Values estimated by a neural network:

[ML-DFT-r2SCAN] BiLaO₂I₂ [Pmma], at 300 K: phonon thermal conductivity of the isotopically pure crystal = 2.6 W/(m K)
[ML-DFT-r2SCAN] SrCuSn3 [Cmcm]: free-carrier plasma frequency = 4.7 eV
[ML-r2SCAN with HSE06's shift] amorphous 25.6Sc₂O₃·49.6GeO₂·24.8Al₂O₃ (remark: a learned potential made the glass; this method failed a lab check): predicted band gap energy by the Tauc method = 5.2 eV
[ML-DFT-r2SCAN] beta-GaLiO₂, at 300 K: phonon thermal conductivity of the isotopically pure crystal = 23 W/(m K)
[ML-DFT-r2SCAN] ScV5C6 [C2/m]: K0 = 286 GPa
[ML-r2SCAN with hybrid band edges] a-Ge₀.₇Si₀.₃O₂ on top of InGaAs₂ (remark: a learned potential made the glass; this method failed a lab check): conduction band offset (Ge₀.₇Si₀.₃O₂ minus InGaAs₂) = 2.4 eV
[ML-DFT-r2SCAN] Nb₂NdCsO₇ [P4/mmm]: static εr = 64
[ML-DFT-r2SCAN] Pd₈ZnAlLa₂ [Cmmm]: E_f = -0.8 eV per atom